Estimated by a model fitted to DFT

ML-predicted r2SCAN+rVV10 predicts that the P-6m2 TaN (10-10)/P4/mmm FePt (101) interface has a work of separation of 1.9 J/m^2.

ML-predicted r2SCAN+rVV10 predicts that Pm-3m SrMg(100) on Cmce LaOS(201) (remark: this method failed a lab check: work of separation) has a work of separation of 2.2 J/m^2.

ML-predicted r2SCAN+rVV10 gives P63/mmc BN(0001) on Fm-3m Li3Sb(111) a work of separation of 0.3 J/m^2.

ML-predicted r2SCAN+rVV10 predicts that the Im-3m Mo (110)/Fm-3m Li2O (111) interface (remark: this method failed a lab check: work of separation) has a work of separation of 0.7 J/m^2.

ML-predicted r2SCAN+rVV10 predicts that the P4/mmm CoPt (100)/R-3m KNdS2 (10-14) interface (remark: this method failed a lab check: work of separation) has a work of separation of 1.6 J/m^2.

ML-predicted r2SCAN+rVV10 predicts that Pm-3m Sc3InN(110) on P63/mmc Tm(0001) has a work of separation of 2.3 J/m^2.

ML-predicted r2SCAN+rVV10 gives Mg(0001) on Ta-ended TaN(10−11) (tungsten carbide structure) (remark: this method has passed no lab check, and failed one on pairs that react) a work of separation of 2.6 J/m^2.

ML-predicted r2SCAN+rVV10 gives the Ima2 Ca2Ga2O5 (010)/Pbcm TlF (100) interface a work of separation of 0.6 J/m^2.

ML-predicted r2SCAN+rVV10 predicts that I4/m Zr5Te4(100) on Pm-3m Pd3Sn(110) has a work of separation of 1.7 J/m^2.

ML-predicted r2SCAN+rVV10 predicts that the P63/mmc Zr (10-11)/P42/m La2Pd2O5 (100) interface (remark: this method failed a lab check: work of separation) has a work of separation of 3.5 J/m^2.

ML-predicted r2SCAN+rVV10 gives the F-43m NiMnSb (110)/Cmcm HfGe2 (021) interface a work of separation of 2 J/m^2.

ML-predicted r2SCAN+rVV10 gives P4/mmm MnGa(001) on P-6m2 WC(10-10) a work of separation of 4.7 J/m^2.

ML-predicted r2SCAN+rVV10 predicts that the Fm-3m Pt (111)/Cmcm HfSi2 (021) interface has a work of separation of 4.5 J/m^2.

ML-predicted r2SCAN+rVV10 gives the P21 Te2O5 (001)/P-31m SrSb2O6 (10-11) interface a work of separation of 0.9 J/m^2.

ML-predicted r2SCAN+rVV10 predicts that the Fm-3m HgF2 (111)/R-3m RbDyO2 (10-11) interface has a work of separation of 1.4 J/m^2.

ML-predicted r2SCAN+rVV10 predicts that the Ima2 Ba2In2O5 (100)/F-43m CdS (110) interface has a work of separation of 1.6 J/m^2.

ML-predicted r2SCAN+rVV10 gives the P42/mnm IrO2 (110)/P4/mmm PdHg (101) interface a work of separation of 1.6 J/m^2.

ML-predicted r2SCAN+rVV10 gives the Pnma LaYO3 (001)/P2/c ScNbO4 (110) interface a work of separation of 1.6 J/m^2.

ML-predicted r2SCAN+rVV10 gives I41/amd Mo2N(001) on I4/mmm WSi2(001) a work of separation of 3.4 J/m^2.

ML-predicted r2SCAN+rVV10 predicts that the P63/mmc MnTe (10-10)/Pm-3m Mg3NF3 (100) interface has a work of separation of 0.3 J/m^2.

ML-predicted r2SCAN+rVV10 gives the I-42m Cu2HgSiTe4 (110)/P-3m1 Ge2As2Te5 (0001) interface a work of separation of 0.3 J/m^2.

ML-predicted r2SCAN+rVV10 predicts that the R-3c NdAlO3 (11-20)/Fddd Sc2Se3 (001) interface has a work of separation of 1.1 J/m^2.

ML-predicted r2SCAN+rVV10 predicts that the Fd-3m MgIn2S4 (100)/F-43m ZnSe (100) interface has a work of separation of 1.5 J/m^2.

ML-predicted r2SCAN+rVV10 predicts that K(110) on Al-ended V2AlC(0001) (211 MAX structure) (remark: this method has passed no lab check, and failed one on pairs that react) has a work of separation of 0.8 J/m^2.

ML-predicted r2SCAN+rVV10 predicts that the Pm-3m TbMg (100)/I-4 Zr3Te (100) interface has a work of separation of 2.4 J/m^2.

ML-predicted r2SCAN+rVV10 gives Cmcm TaB(001) on P63/mmc YCuO2(11-22) (remark: this method failed a lab check: work of separation) a work of separation of 2.6 J/m^2.

ML-predicted r2SCAN+rVV10 predicts that the P63/m Si3N4 (10-10)/Pnma SrTa2O6 (100) interface has a work of separation of 1.9 J/m^2.

ML-predicted r2SCAN+rVV10 gives the Fd-3m LiGa (110)/Cmce Ga (111) interface a work of separation of 1.5 J/m^2.

ML-predicted r2SCAN+rVV10 gives P63/mcm Zr5Ge3(10-10) on Fm-3m Ca(110) a work of separation of 1.8 J/m^2.

ML-predicted r2SCAN+rVV10 gives Ca (111)/TaN-terminated TaN (11−21) (ε-TaN structure) (remark: this method has passed no lab check, and failed one on pairs that react) a work of separation of 2.2 J/m^2.

ML-predicted r2SCAN+rVV10 gives the Pnma LaInO3 (110)/I41/amd HfSiO4 (101) interface a work of separation of 1.7 J/m^2.

ML-predicted r2SCAN+rVV10 predicts that Ru (0001)/VSi2 (11−21) (C40 type) (remark: this method has passed no lab check, and failed one on pairs that react) has a work of separation of 4.8 J/m^2.